Machine-learning estimates, not calculations

crystal; theory; remark; result
P6/mmm LaGa₂(101̄2) on top of P6₃/mmc C(0001); estimated r2SCAN+rVV10; -; work per unit area to separate the interface into two free surfaces 0.71 J m-2
I4/mmm Bi₂O₂Te(103) on top of Pm3̄m KMgF₃(110); estimated r2SCAN+rVV10; -; work per unit area to separate the interface into two free surfaces 0.52 J m-2
Nb(110) deposited on Ti-terminated 312 MAX-type Ti₃AlC₂(0001); estimated r2SCAN+rVV10; this method has passed no lab check, and failed one on pairs that react; reversible work per unit area to separate the interface into two free surfaces 4.43 J m-2
Fm3̄m TiC(100) on top of Fm3̄m BaS(100); estimated r2SCAN+rVV10; this method failed a lab check: work of separation; work per unit area to separate the interface into two free surfaces 0.71 J m-2
Pm3̄m NdZn(110) on top of I4̄2d AgGaTe₂(110); estimated r2SCAN+rVV10; this method failed a lab check: work of separation; work per unit area to separate the interface into two free surfaces 1.57 J m-2
Fm3̄m CoSi₂(110) on top of P3̄m1 MgI₂(0001); estimated r2SCAN+rVV10; this method failed a lab check: work of separation; work per unit area to separate the interface into two free surfaces 0.35 J m-2
Pm-3m CsBr(110) on I4/mmm SrO2(001); estimated r2SCAN+rVV10; -; work per unit area to separate the interface into two free surfaces 0.34 J m-2
P6₃mc Ru₇B₃(0001) on top of P6̄m2 LiPd(0001); estimated r2SCAN+rVV10; -; work per unit area to separate the interface into two free surfaces 3.33 J m-2
Pb(001) deposited on antifluorite-type Li₂O(110); estimated r2SCAN+rVV10; this method failed a lab check: a work of adhesion's change between two substrates; reversible work per unit area to separate the interface into two free surfaces 0.46 J m-2
R3̄m MoB₂(101̄1) on top of Pnma PdGe(011); estimated r2SCAN+rVV10; -; work per unit area to separate the interface into two free surfaces 2.84 J m-2
Fm3̄m Mg₂Ge(111) on top of R3̄m TlErS₂(0001); estimated r2SCAN+rVV10; -; work per unit area to separate the interface into two free surfaces 0.33 J m-2
P6/mmm LaCu2(10-11) on I-42d AgGaSe2(110); estimated r2SCAN+rVV10; this method failed a lab check: work of separation; work per unit area to separate the interface into two free surfaces 1.82 J m-2
Fm3̄m Pd(110) on top of R3̄m NaHF₂(011̄2); estimated r2SCAN+rVV10; this method failed a lab check: work of separation; work per unit area to separate the interface into two free surfaces 0.5 J m-2
P63/mmc Nb2AlC(0001) on Pm-3m ZrRh3(100); estimated r2SCAN+rVV10; -; work per unit area to separate the interface into two free surfaces 5.88 J m-2
I4/mmm MoSi₂(110) on top of Pm3̄m TlBr(110); estimated r2SCAN+rVV10; this method failed a lab check: work of separation; work per unit area to separate the interface into two free surfaces 0.92 J m-2
P63/mmc NiSb(10-10) on P2/c Lu2WO6(001); estimated r2SCAN+rVV10; this method failed a lab check: work of separation; work per unit area to separate the interface into two free surfaces 0.94 J m-2
P4/mmm Sr₂Nb₅O₉(001) on top of Cmcm TiSi₂(010); estimated r2SCAN+rVV10; -; work per unit area to separate the interface into two free surfaces 1.92 J m-2
Pd(111) deposited on fluorite-type BaF₂(111); estimated r2SCAN+rVV10; this method failed a lab check: a work of adhesion's change between two substrates; reversible work per unit area to separate the interface into two free surfaces 0.65 J m-2
Pm-3m KZnF3(100) on Fd-3m C(100); estimated r2SCAN+rVV10; -; work per unit area to separate the interface into two free surfaces 0.87 J m-2
P63/mmc Nb2AlC(0001) on Pnma Ir2Si(001); estimated r2SCAN+rVV10; -; work per unit area to separate the interface into two free surfaces 5.58 J m-2
P-3m1 La2O2S(01-11) on R-3m NaYS2(10-14); estimated r2SCAN+rVV10; -; work per unit area to separate the interface into two free surfaces 1.18 J m-2
P4/mmm FeNi(101) on Fm-3m CeO2(111); estimated r2SCAN+rVV10; this method failed a lab check: work of separation; work per unit area to separate the interface into two free surfaces 2.19 J m-2
Im3̄m Ta(111) on top of F4̄3m ZnSe(111)B; estimated r2SCAN+rVV10; this method failed a lab check: work of separation; work per unit area to separate the interface into two free surfaces 2.36 J m-2
P6/mmm YB₂(101̄1) on top of F4̄3m ZnS(110); estimated r2SCAN+rVV10; this method failed a lab check: work of separation; work per unit area to separate the interface into two free surfaces 1.52 J m-2
P6̄m2 WN(0001) on top of Ama2 Sr₂GeSe₄(100); estimated r2SCAN+rVV10; this method failed a lab check: work of separation; work per unit area to separate the interface into two free surfaces 1.31 J m-2
I-42d ZnCN2(110) on I41/a CaMoO4(112); estimated r2SCAN+rVV10; -; work per unit area to separate the interface into two free surfaces 0.57 J m-2
P4/mmm NbIr(101) on C2/m CuAl(001); estimated r2SCAN+rVV10; -; work per unit area to separate the interface into two free surfaces 3.62 J m-2
Fd3̄m LiZn(100) on top of R32 Ni₃S₂(101̄1); estimated r2SCAN+rVV10; -; work per unit area to separate the interface into two free surfaces 1.63 J m-2
Ca(001) on B-ended AlB2(0001) (aluminium diboride structure); estimated r2SCAN+rVV10; this method has passed no lab check, and failed one on pairs that react; reversible work per unit area to separate the interface into two free surfaces 2.8 J m-2
P2₁/c BaO₂H₂(001) on top of I4̄2d AgAlS₂(101); estimated r2SCAN+rVV10; -; work per unit area to separate the interface into two free surfaces 0.77 J m-2
P6₃/mmc Cd(0001) on top of Pm3̄m SrHg(110); estimated r2SCAN+rVV10; -; work per unit area to separate the interface into two free surfaces 1.28 J m-2
Bi(0001) deposited on rock salt-type KCl(001); estimated r2SCAN+rVV10; this method failed a lab check: a work of adhesion's change between two substrates; reversible work per unit area to separate the interface into two free surfaces 0.19 J m-2